Estimated by a model fitted to DFT

Formula & Space group & System & Method & Remark & Result \\
\hline
diamond-cubic carbon & - & Zr–vacancy pair moving on the C sublattice, -2 charge state & ML-predicted r²SCAN & - & migration barrier 8.96 eV \\
ZnO & P63mc & Te migration by the vacancy mechanism, wurtzite, on O's site, paired with a vacancy of O, charge +2 & ML-estimated HSE06 & - & migration barrier 2.14 eV \\
gallium nitride (GaN) & - & Ni interstitial adjacent to a Ca substitutional on Ga & surrogate HSE06 & - & pairing energy (neutral defects, positive if bound) 2.29 eV \\
monoclinic ordered Hf₀.₅Zr₀.₅O₂ & Pc & Mg substitutional on Hf adjacent to an As substitutional on Zr, chemically ordered alloy & ML-HSE06 & - & pairing energy ((As_Zr–Mg_Hf)[+1] formed from As_Zr[+1] + Mg_Hf[0], positive if bound) 0.74 eV \\
monoclinic hafnium oxide & P2₁/c & N interstitial adjacent to a F interstitial & estimated HSE06 & shallow levels aren't counted & ε(0/−2) − E_v 2.96 eV \\
α-quartz silica & P3₂21 & Y substitutional on Si adjacent to a P substitutional on Si & surrogate HSE06 & shallow levels aren't counted & ε(0/−2) − E_v 6.66 eV \\
zincblende Si₀.₅Ge₀.₅ & F4̄3m & Si vacancy adjacent to an As substitutional on Ge, chemically ordered alloy & ML-estimated HSE06 & shallow levels aren't counted & ε(0/−1) − E_v 0.46 eV \\
m-zirconia & - & Li interstitial adjacent to a Sr substitutional on Zr & estimated HSE06 & - & pairing energy ((Sr_Zr–Liᵢ)[−1] formed from Sr_Zr[−2] + Liᵢ[+1], positive if bound) 0.59 eV \\
4H-silicon carbide & - & O interstitial adjacent to an Au substitutional on C & ML-predicted HSE06 & - & pairing energy ((Au_C–Oᵢ)[−3] formed from Au_C[−1] + Oᵢ[−2], positive if bound) 0.52 eV \\
antiferrodistortive strontium titanate & - & N substitutional on O adjacent to a Hf substitutional on Sr & estimated HSE06 & - & pairing energy (E_F at the CBM, positive if bound) 0.14 eV \\
rocksalt zirconium nitride & - & Pt–vacancy pair moving on the N sublattice & ML-estimated r²SCAN & - & migration barrier 3.71 eV \\
2H-WSe2 & P63/mmc & Ti on W's site next to Ti on W's site & ML-predicted HSE06 & - & pairing energy ((Ti_W–Ti_W)[−3] formed from Ti_W[−2] + Ti_W[−1], positive if bound) -0.81 eV \\
rutile titanium dioxide & - & Br–vacancy pair moving on the O sublattice, +3 charge state & estimated r²SCAN & - & migration barrier 1.74 eV \\
zinc-blende CdTe & F-43m & Sc on Cd's site next to interstitial Cr & ML-HSE06 & shallow levels aren't counted & ε(+3/+2) − E_v 0.04 eV \\
monoclinic IGZO (InGaZnO₄) & P2/m & Sn substitutional on Ga adjacent to an Ag substitutional on Ga, chemically ordered alloy & ML-predicted HSE06 & shallow levels aren't counted & ε(+2/+1) − E_v 0.14 eV \\
silicon (Si) & - & Co interstitial adjacent to a substitutional Se dopant & ML-predicted HSE06 & - & pairing energy ((Se_Si–Coᵢ)[+1] formed from Se_Si[0] + Coᵢ[+1], positive if bound) 0.56 eV \\